A fitted model's guesses for real and hypothetical materials

- Fe8Co3Au(001) (space group P4/nmm, #129): ML-DFT (r2SCAN) vacuum work function 4.71 eV